Q: What does ML-r2SCAN+rVV10 give for Mo(110) in contact with IrO2(101) (remark: this method failed a lab check)?
A: The interfacial work of separation is 4.6 J m-2.

Task: estimate the ML-r2SCAN+rVV10 result for Os(0001) in contact with BaSO4(001) (remark: this method failed a lab check).
Answer: interfacial work of separation 0.6 J m-2

Q: What does ML-r2SCAN+rVV10 give for Fe(110) in contact with InTaO4(010) (remark: this method failed a lab check)?
A: The interfacial work of separation is 2.0 J m-2.

Q: What does ML-r2SCAN+rVV10 give for Al3Sc(111) on TiSi(210) (FeB structure) (remark: this method failed a lab check)?
A: The interfacial work of separation is 2.4 J m-2.

Q: What does ML-r2SCAN+rVV10 give for W(110) in contact with AlF3(10−10) (remark: this method failed a lab check)?
A: The interfacial work of separation is 0.6 J m-2.

Task: estimate the ML-r2SCAN+rVV10 result for Cu(111) in contact with α-cristobalite-type SiO2(101) (remark: this method failed a lab check).
Answer: interfacial work of separation 0.3 J m-2

Task: estimate the ML-r2SCAN+rVV10 result for Mg(0001) in contact with NiSi(210) (remark: this method failed a lab check).
Answer: interfacial work of separation 2.1 J m-2

Task: estimate the ML-r2SCAN+rVV10 result for Au(111) in contact with Mg-terminated KMgF3(001) (remark: this method failed a lab check).
Answer: interfacial work of separation 0.5 J m-2

Q: What does ML-r2SCAN+rVV10 give for Bi(0001) in contact with LaInO3(001) (remark: this method failed a lab check)?
A: The interfacial work of separation is 0.5 J m-2.

Task: estimate the ML-r2SCAN+rVV10 result for K(110) on Ta2Si(101) (CuAl2 structure) (remark: this method failed a lab check).
Answer: interfacial work of separation 1.1 J m-2

Q: What does ML-r2SCAN+rVV10 give for Fe(110) on NiSi(210) (MnP structure) (remark: this method failed a lab check)?
A: The interfacial work of separation is 3.8 J m-2.

Q: What does ML-r2SCAN+rVV10 give for CoAl(110) in contact with Sc-terminated ScB2(0001) (remark: this method failed a lab check)?
A: The interfacial work of separation is 3.7 J m-2.

Q: What does ML-r2SCAN+rVV10 give for Pt(111) in contact with NiGe(011) (remark: this method failed a lab check)?
A: The interfacial work of separation is 3.2 J m-2.

Q: What does ML-r2SCAN+rVV10 give for CoAl(110) in contact with SrHfO3(001) (remark: this method failed a lab check)?
A: The interfacial work of separation is 1.5 J m-2.

Task: estimate the ML-r2SCAN+rVV10 result for Zn(0001) in contact with ScPO4(100) (remark: this method failed a lab check).
Answer: interfacial work of separation 0.4 J m-2

Task: estimate the ML-r2SCAN+rVV10 result for CuZn(110) in contact with CaO(110) (remark: this method failed a lab check).
Answer: interfacial work of separation 1.5 J m-2

Q: What does ML-r2SCAN+rVV10 give for Rh(111) in contact with Sn-terminated Ti2SnC(0001) (remark: this method failed a lab check)?
A: The interfacial work of separation is 3.7 J m-2.

Q: What does ML-r2SCAN+rVV10 give for Rh(111) on PdSi(011) (MnP structure) (remark: this method failed a lab check)?
A: The interfacial work of separation is 4.1 J m-2.

Task: estimate the ML-r2SCAN+rVV10 result for CoAl(110) in contact with Ti2N(101) (remark: this method failed a lab check).
Answer: interfacial work of separation 3.1 J m-2

Q: What does ML-r2SCAN+rVV10 give for Na(110) in contact with NbN(110) (remark: this method failed a lab check)?
A: The interfacial work of separation is 1.5 J m-2.

Task: estimate the ML-r2SCAN+rVV10 result for Ni(001) in contact with TiB(101) (remark: this method failed a lab check).
Answer: interfacial work of separation 4.7 J m-2

Task: estimate the ML-r2SCAN+rVV10 result for Sb(0001) in contact with PtCoO2(11−20) (remark: this method failed a lab check).
Answer: interfacial work of separation 1.1 J m-2

Task: estimate the ML-r2SCAN+rVV10 result for CuAu(101) on SrO(110) (rock salt structure) (remark: this method failed a lab check).
Answer: interfacial work of separation 1.3 J m-2

Task: estimate the ML-r2SCAN+rVV10 result for Pb(001) in contact with WB(110) (remark: this method failed a lab check).
Answer: interfacial work of separation 1.4 J m-2

Task: estimate the ML-r2SCAN+rVV10 result for Al3Sc(111) in contact with Ni2Si(101) (remark: this method failed a lab check).
Answer: interfacial work of separation 3.3 J m-2

Task: estimate the ML-r2SCAN+rVV10 result for Ni(001) on SiC(11−20) (4H structure) (remark: this method failed a lab check).
Answer: interfacial work of separation 3.6 J m-2

Task: estimate the ML-r2SCAN+rVV10 result for Mg(0001) in contact with N-terminated MoN(11−20) (remark: this method failed a lab check).
Answer: interfacial work of separation 1.8 J m-2

Q: What does ML-r2SCAN+rVV10 give for Pt(111) in contact with B-terminated VB2(0001) (remark: this method failed a lab check)?
A: The interfacial work of separation is 3.8 J m-2.

Task: estimate the ML-r2SCAN+rVV10 result for Al(001) in contact with rutile-type GeO2(101) (remark: this method failed a lab check).
Answer: interfacial work of separation 2.6 J m-2

Q: What does ML-r2SCAN+rVV10 give for Ag(001) in contact with Al-terminated LiAlO2(101) (remark: this method failed a lab check)?
A: The interfacial work of separation is 1.0 J m-2.

Q: What does ML-r2SCAN+rVV10 give for Au(111) on ZrSi(210) (FeB structure) (remark: this method failed a lab check)?
A: The interfacial work of separation is 2.6 J m-2.

Q: What does ML-r2SCAN+rVV10 give for Cd(0001) in contact with BaF2(110) (remark: this method failed a lab check)?
A: The interfacial work of separation is 0.4 J m-2.